Output of a DFT surrogate for real and hypothetical materials (not first-principles results):

We ran ML-r2SCAN, of the electrons alone, at long wavelengths on CuZn$_{2}$TlS$_{4}$ (space group Pmn2$_{1}$) and found that its refraction index is 2.89.